# Output of a DFT surrogate for materials that may not exist (not calculations)

Crystal  Symmetry  Case  Method  Remark  Result
Ba2Te3  I41md, No. 109  point defect Mn_Te  ML-HSE  further charges may be stable  transition level above valence band (0/-1) 0.98 eV
GeIr2O6  P42/mnm, No. 136  (110) facet  ML-r²SCAN  -  adsorption energy of CO by r2SCAN -2.26 eV
Sc2Au3P4  C2, No. 5  (210) facet  ML-RPBE  -  adsorption energy of H by RPBE -0.21 eV
LaVO4 (lanthanum vanadate)  P21/c, No. 14  -  ML-HSE  -  electronic permittivity 3.96
RbPtIn4  P4/nmm, No. 129  -  ML-r2SCAN+rVV10  -  predicted band gap 0.00 eV
AlNb9  P4/mmm  -  ML-r²SCAN  -  plasma frequency 5.04 eV
Fm-3m NaH(100) on R-3m BaSiF6(11-20)  -  -  ML-r2SCAN+rVV10 with HSE06 band edges  -  valence offset (film less substrate) 5.00 eV
Pmc21 AlInN2(100) [wurtzite (11-20)] on C2/m MnPS3(001)  -  -  ML-r2SCAN+rVV10 with HSE06 band edges  -  valence offset (film less substrate) 1.09 eV